ML estimates (not calculations)

According to ML-r²SCAN, the (110) surface of sodium mercury indium oxide Na$_{3}$HgInO (Cmcm) has a work function of 2.59 eV.